- (010) CaNb2O3(AsO4)2 surface in C2/c: ML-r²SCAN isotropic surface stress f (tensile positive) 0.34 N/m
- ZrHfF6 in R-3m, (10-14) surface: ML-r2SCAN+U isotropic surface stress f (tensile positive) 0.63 N/m
- TaGe2 in C2/m, (10-1) surface: ML-r²SCAN isotropic surface stress f (tensile positive) 1.76 N/m
- (001) intermetallic LaCu4Al2 surface in Pnma: ML-r²SCAN isotropic surface stress f (tensile positive) 1.08 N/m
- (101) V10Si3Ni3Mo5W surface in P-4m2: ML-r²SCAN isotropic surface stress f (tensile positive) 2.38 N/m
- BeZnSe2 in Pmn21, (110) surface: ML-r2SCAN+rVV10 isotropic surface stress f (tensile positive) 0.26 N/m
- Sc2IrGe2 (scandium iridium germanide) in C2/m, (20-1) surface plane: ML-r²SCAN isotropic surface stress f (tensile positive) 0.92 N/m
- (100) La4Ho6Te5S10 surface in Immm: ML-r²SCAN isotropic surface stress f (tensile positive) 0.94 N/m
- (010) intermetallic MgInGa surface in C2/m: ML-r²SCAN isotropic surface stress f (tensile positive) 0.94 N/m
- In3PdFe3 in C2/m, (100) surface: ML-r²SCAN isotropic surface stress f (tensile positive) 1.09 N/m
- SrReO3(IO3) in P21/c, (11-1) surface plane: ML-r²SCAN isotropic surface stress f (tensile positive) 0.23 N/m
- (110) MgCu2-type GdCo2 surface: ML-r²SCAN isotropic surface stress f (tensile positive) 1.27 N/m
- Ir3N (iridium nitride) in P6322, (10-10) surface plane: ML-r²SCAN isotropic surface stress f (tensile positive) 2.35 N/m
- Ho2ZnS4 (holmium zinc sulfide) in Pnma, (001) surface plane: ML-r²SCAN isotropic surface stress f (tensile positive) 0.37 N/m
- (103) CuScON surface in P4/mmm: ML-r²SCAN isotropic surface stress f (tensile positive) 2.13 N/m
- K7Mo3O13 in Cmc21, (110) surface: ML-r2SCAN+U isotropic surface stress f (tensile positive) 0.03 N/m